Estimates, from a fitted model

Columns: ML-estimated band-gap energy [electronvolts]; ML-estimated Debye temperature [kelvins]; ML-estimated polycrystalline bulk modulus [GPa]
SrS0.08Se0.92 | 3.77, 264, 47.6
Ag2HgCl4 | 3.12, 108, 27.9
Cd3P1.97Bi0.03 | 0.57, 218, 64
Cs3AsSe3 | 2.38, 120, 13.3
orthorhombic RbYGeSe4 (P212121) | 2.23, 181, 22.3
ZrCuS2.8O0.2 | 1.27, 286, 58
La2Ga0.099In0.231SbS5 | 1.83, 254, 51
NiGe2O0.05S1.95N2 | 1.86, 335, 53
Sr1.6Ce0.4Pb | 0.21, 158, 32.4
HgBr0.9Cl0.1 | 2.66, 106, 17.1
Fe1.88Cr0.12S3 | 0.55, 384, 71
NiPt(PO4)2 | 2.80, 454, 94
K4As0.4CdP1.6 | 1.36, 194, 18.0
I-42m KNa2PS4 | 3.83, 257, 24.3
Ag0.75K0.25Bi2I7 (silver potassium bismuth iodide) | 1.57, 105, 14.7
Rb2BaZrS4 | 3.33, 194, 24.9